ML estimates (not simulated directly)

Q: What does ML-r²SCAN+rVV10 with HSE06 band edges give for the Pd (001)/ThO2 (110) interface?
A: The n-type Schottky barrier height is 3.66 eV.

Q: What does ML-r²SCAN+rVV10 with HSE06 band edges give for the Al (111)/PbO (001) interface?
A: The n-type Schottky barrier height is 0.74 eV.

Task: estimate the ML-r²SCAN+rVV10 with HSE06 band edges result for Ni(111) on CaTiO3(001) (orthorhombic perovskite structure).
Answer: n-type Schottky barrier height 0.29 eV

Q: What does ML-r²SCAN+rVV10 with HSE06 band edges give for the Ru (0001)/KCl (001) interface?
A: The n-type Schottky barrier height is 2.70 eV.

Q: What does ML-r²SCAN+rVV10 with HSE06 band edges give for the Cr (110)/CuAlO2 (01−12) interface?
A: The n-type Schottky barrier height is 1.71 eV.

Task: estimate the ML-r²SCAN+rVV10 with HSE06 band edges result for Sn(100) on NaTaO3(001) (orthorhombic perovskite structure).
Answer: n-type Schottky barrier height 0.07 eV

Q: What does ML-r²SCAN+rVV10 with HSE06 band edges give for the Sn (100)/Mg2SiO4 (100) interface?
A: The n-type Schottky barrier height is 3.54 eV.

Task: estimate the ML-r²SCAN+rVV10 with HSE06 band edges result for the Ba (110)/MgF2 (101) interface.
Answer: n-type Schottky barrier height 1.38 eV

Q: What does ML-r²SCAN+rVV10 with HSE06 band edges give for Rh(111) on LaGaO3(120) (orthorhombic perovskite structure)?
A: The n-type Schottky barrier height is 2.77 eV.

Task: estimate the ML-r²SCAN+rVV10 with HSE06 band edges result for the Pb (001)/LaAlO3 (11−20) interface.
Answer: n-type Schottky barrier height 1.46 eV

Q: What does ML-r²SCAN+rVV10 with HSE06 band edges give for the Ce (111)/La2SiO5 (−101) interface?
A: The n-type Schottky barrier height is 1.61 eV.

Q: What does ML-r²SCAN+rVV10 with HSE06 band edges give for the W (110)/quartz-type GeO2 (0001) interface?
A: The n-type Schottky barrier height is 0.83 eV.

Q: What does ML-r²SCAN+rVV10 with HSE06 band edges give for Cu(001) on NaTaO3(010) (orthorhombic perovskite structure)?
A: The n-type Schottky barrier height is 0.40 eV.

Q: What does ML-r²SCAN+rVV10 with HSE06 band edges give for Ag(111) on Zr-ended CaZrO3(010) (orthorhombic perovskite structure)?
A: The n-type Schottky barrier height is 2.34 eV.

Task: estimate the ML-r²SCAN+rVV10 with HSE06 band edges result for the Sn (100)/BeAl2O4 (101) interface.
Answer: n-type Schottky barrier height 4.57 eV

Task: estimate the ML-r²SCAN+rVV10 with HSE06 band edges result for the Pb (111)/Sr-terminated SrSnO3 (010) interface.
Answer: n-type Schottky barrier height 0.58 eV